{"formula": "Si₂₅.₆La₁₅O₃₀.₉N₂₈.₅ glass", "xc": "ML-r2SCAN+rVV10", "remark": "a learned potential made the glass", "material density [g/cc]": 4.46}
{"formula": "amorphous Sn59Si19In13Zn9 oxide", "xc": "ML-r2SCAN+rVV10", "remark": "a learned potential made the glass", "tensile modulus [GPa]": 108}
{"formula": "wurtzite-stannite Ag₂ZnSiS₄", "case": "sulfur vacancy, defect formation energy minimized over growth conditions", "xc": "ML-r2SCAN with HSE06 band edges", "remark": "further charges may be stable", "formation energy with the Fermi level at midgap [eV]": 1.74}
{"formula": "Hf₅Si₃/zinc sulfide (110) Schottky contact", "xc": "ML-r2SCAN", "interfacial energy σ [J/m2]": 0.21}
{"formula": "a-HfO₂ covered by crystalline NbRu, with 4.5 O/nm² at the interface", "xc": "ML-r2SCAN", "remark": "a learned potential made the glass", "unrelaxed interfacial separation energy per unit area [J/m2]": 3.16}
{"formula": "monoclinic LaV₃O₉", "sg": "P2₁/m", "case": "molybdenum replacing vanadium", "xc": "ML-HSE06", "remark": "further charges may be stable", "transition level ε(0/+) measured from the VBM [eV]": 3.18}
{"formula": "B-Te-S-Se glass (19 at.% Te, 18 at.% S and 17 at.% Se, balance B)", "xc": "ML-r2SCAN+rVV10", "remark": "a learned potential made the glass", "material density [g/cc]": 3.84}
{"formula": "Ti₂CCl₂/monolayer palladium diselenide junction", "xc": "ML-r2SCAN+rVV10 with HSE06 band edges", "remark": "this method failed a lab check", "electron Schottky barrier [eV]": 1.02}
{"formula": "tetragonal HfPbO₄", "sg": "I4₁/amd", "xc": "ML-r2SCAN", "average linear thermal expansion coefficient at 300 K [ppm/°C]": 6.8}
{"formula": "rhombohedral Zr₉Se₃S₂", "sg": "R-3m", "xc": "ML-r2SCAN+rVV10", "average linear thermal expansion coefficient at 300 K [ppm/°C]": 8.3}
{"formula": "Ti₂Cu₃/silicon(001) Schottky contact, with Cl segregation", "xc": "ML-r2SCAN with HSE06 band edges", "remark": "this method failed a lab check", "electron Schottky barrier [eV]": 0.37}
{"formula": "Ag2ZnSiTe4", "sg": "I-4", "case": "Cd on Zn's site", "xc": "ML-r2SCAN+rVV10 with HSE06 band edges", "remark": "further charges may be stable", "transition level ε(−/0) measured from the VBM [eV]": 1.70}
{"formula": "CdS0.3125Se0.6875/AlAs0.3125Sb0.6875 on Al0.1875Ga0.8125Sb(110)", "xc": "ML-HSE06 + SOC", "remark": "this method failed a lab check", "conduction band lineup (AlAs₀.₃₁₂₅Sb₀.₆₈₇₅ measured from CdS₀.₃₁₂₅Se₀.₆₈₇₅) [eV]": 1.20}
{"formula": "Hf2CoAs", "sg": "P21/m", "xc": "ML-r2SCAN", "predicted band-gap energy [eV]": 0.00}
{"formula": "palladium(111) deposited on beryllium oxide (10−10) (wurtzite structure)", "xc": "ML-r2SCAN+rVV10", "remark": "this method failed a lab check", "work of separation [J/m2]": 0.88}
{"formula": "rhombohedral V₂CAs₂", "sg": "R-3m", "xc": "ML-r2SCAN", "electrical resistivity at 300 K [μΩ·cm]": 41.7}